Crystal & Method & Remark & Electron barrier [eV] \\
\hline
Zr2Ag on diamond(001) & ML-r²SCAN with HSE06 band edges & this method failed a lab check & 4.00 \\
InP (001) contacted by Hf$_{2}$Ni & ML-r²SCAN with HSE06 band edges & this method failed a lab check & 0.31 \\
Sc3In on InGaP2(001) & ML-r²SCAN with HSE06 band edges & this method failed a lab check & 0.52 \\
Si (110) contacted by ScAs & ML-r²SCAN with HSE06 band edges & this method failed a lab check & 0.47 \\
HfGe2 on GaN(0001) & ML-r²SCAN with HSE06 band edges & this method failed a lab check & 0.43 \\
4H-SiC (0001) contacted by Hf$_{3}$Rh$_{5}$ & ML-r²SCAN with HSE06 band edges & this method failed a lab check & 1.40 \\
Ge (111) contacted by ZrOs & ML-r²SCAN with HSE06 band edges & this method failed a lab check & 0.41 \\
SiGe (110) contacted by HfMo$_{2}$ & ML-r²SCAN with HSE06 band edges & this method failed a lab check & 0.54 \\
ZnO (000$\bar{1}$) contacted by La$_{3}$In & ML-r²SCAN with HSE06 band edges & this method failed a lab check & -0.17 \\
ZnO (0001) contacted by WB & ML-r²SCAN with HSE06 band edges & this method failed a lab check & -0.25 \\
GaN (10$\bar{1}$0) contacted by PdGa & ML-r²SCAN with HSE06 band edges & this method failed a lab check & 1.26 \\
ZnO (10$\bar{1}$0) contacted by TiSi$_{2}$ & ML-r²SCAN with HSE06 band edges & this method failed a lab check & -0.22 \\
Ge (001) contacted by YSn$_{3}$ & ML-r²SCAN with HSE06 band edges & this method failed a lab check & 0.26 \\
3C-SiC (001) contacted by SrGe & ML-r²SCAN with HSE06 band edges & this method failed a lab check & 0.41 \\
F-terminated diamond (001) contacted by TiC & ML-r²SCAN with HSE06 band edges & this method failed a lab check & 1.39 \\
N-terminated diamond (001) contacted by Hf$_{4}$CuSi$_{4}$ & ML-r²SCAN with HSE06 band edges & this method failed a lab check & 3.32 \\
CrP2 on Ge(001) & ML-r²SCAN with HSE06 band edges & this method failed a lab check & 0.58 \\
β-Ga$_{2}$O$_{3}$ (010) contacted by PtBi & ML-r²SCAN with HSE06 band edges & this method failed a lab check & 1.05 \\
CdZnTe$_{2}$ (001) contacted by YIr & ML-r²SCAN with HSE06 band edges & this method failed a lab check & 0.36 \\
Si (110) contacted by YIr & ML-r²SCAN with HSE06 band edges & this method failed a lab check & 0.41 \\
GaN (000$\bar{1}$) contacted by WIr$_{3}$ & ML-r²SCAN with HSE06 band edges & this method failed a lab check & 1.39 \\
InGaAs$_{2}$ (001) contacted by TaIr$_{3}$ & ML-r²SCAN with HSE06 band edges & this method failed a lab check & 0.01 \\
TaC on GaN(000-1) & ML-r²SCAN with HSE06 band edges & this method failed a lab check & 0.84 \\
H-terminated diamond (110) contacted by Pt$_{3}$Sn & ML-r²SCAN with HSE06 band edges & this method failed a lab check & 4.87 \\
InP (001) contacted by ZrVSi & ML-r²SCAN with HSE06 band edges & this method failed a lab check & 0.29 \\
ZnO (0001) contacted by ErSi & ML-r²SCAN with HSE06 band edges & this method failed a lab check; 4f levels left out & -0.59 \\
GaAs (110) contacted by Ca$_{5}$Sb$_{3}$ & ML-r²SCAN with HSE06 band edges & this method failed a lab check & 0.55 \\
Ge (110) contacted by LaOs$_{2}$ & ML-r²SCAN with HSE06 band edges & this method failed a lab check & 0.59 \\
ZrB2 on O-terminated diamond(001) & ML-r²SCAN with HSE06 band edges & this method failed a lab check & 3.57 \\
Si (110) contacted by NbCr$_{2}$ & ML-r²SCAN with HSE06 band edges & this method failed a lab check & 0.42 \\
BAs (001) contacted by ScNi$_{2}$Ga & ML-r²SCAN with HSE06 band edges & this method failed a lab check & 1.11 \\
GaN (0001) contacted by BaSi & ML-r²SCAN with HSE06 band edges & this method failed a lab check & 0.35 \\